Approximate values from a learned model (not calculations).

ML-r2SCAN + SOC run on Pa(SO4)2Br (P-3m1) finished: r2SCAN gap with the coupling = 1.37 eV
ML-r2SCAN + SOC run on ScO2Br3 (P6_3/mmc) finished: r2SCAN gap with the coupling = 1.24 eV
ML-r2SCAN + SOC run on LiNa4Br5 (R-3m) finished: r2SCAN gap with the coupling = 5.01 eV
ML-r2SCAN + SOC run on K4Hf5Ag4Te4S10 (P1) finished: r2SCAN gap with the coupling = 0.98 eV
ML-r2SCAN + SOC run on Rb3SiF7 (P4/mbm) finished: r2SCAN gap with the coupling = 6.84 eV
ML-r2SCAN + SOC run on CdAg2SiSe3S (P1) finished: r2SCAN gap with the coupling = 1.08 eV
ML-r2SCAN + SOC run on PbLiPS4 (Pnma) finished: r2SCAN gap with the coupling = 2.19 eV
ML-r2SCAN + SOC run on C5H7N2O3PZn (P2_1/c) finished: r2SCAN gap with the coupling = 3.20 eV
ML-r2SCAN + SOC run on Zn14SiSe9S7 (Cc) finished: r2SCAN gap with the coupling = 2.03 eV
ML-r2SCAN + SOC run on C7H11ScN10O6 (I2_12_12_1) finished: r2SCAN gap with the coupling = 3.74 eV
ML-r2SCAN + SOC run on C7Cs5I2O2Re (C2/m) finished: r2SCAN gap with the coupling = 2.44 eV
ML-r2SCAN + SOC run on Be4RbSbO7 (Pnnm) finished: r2SCAN gap with the coupling = 4.44 eV